Properties predicted by machine learning for known or invented materials (not simulated directly)

With ML-r2SCAN with HSE06 band edges, we obtain for Li on Be's site in BeGeAs2 in I-42d (remark: further charges may be stable) an ε(0/-) − Ev of 0.03 eV.

Calculations on a-SiAsTeSe (atomic ratio Si:As:Te:Se = 17:36:40:7) with ML-HSE06 hybrid DFT (remark: a learned potential made the glass) yield a predicted energy gap excluding band tails of 1.66 eV.

Calculations on a (010)-oriented surface of Ca2CuAlAs2Se in P2/m, No. 10 with an ML model of the study of adsorption in HSE06 (starting from r2SCAN+rVV10's structures) yield a HSE06 adsorption energy of O of 0.25 eV.

With ML-r2SCAN meta-GGA, we obtain for a-Si–Ba–O (30.3 at.% Si, 4.5 at.% Ba and 65.2 at.% O) (remark: a learned potential made the glass) a static k value of 5.45.